Provenance: each value below was estimated by a machine-learned model emulating the named method, and none was calculated or measured. Some random noise has been added.

The ML-HSE06 value of the neutral-pair binding energy (positive when the pair is more stable than its separate neutral parts) for Ge on the Ca sublattice with substitutional Br on the F site as its nearest neighbour in CaF2 (Fm-3m) is about 0.22 eV.
Applied to an interstitial H atom with H substituting for O as its nearest neighbour in hexagonal La2O3, ML-HSE06 gives the neutral-pair binding energy as about 2.57 eV.
ML-HSE06 predicts the pair stabilization energy (energy saved by combining two neutral defects into a neutral complex) for a complex of an interstitial S atom and the H-on-N substitution at nearest-neighbour separation in BN (P63/mmc) to be 6.33 eV.
The defect binding energy (pair and separate parts all uncharged, positive means bound) for In occupying one Zn site directly beside Al substituting for Zn in zinc-blende ZnS, according to ML-HSE06, is 0.5 eV.
The table lists the ML-HSE06 neutral complex binding energy for a single F atom replacing Sb and the Ta interstitial side by side in zinc-blende GaSb as 2.3 eV.
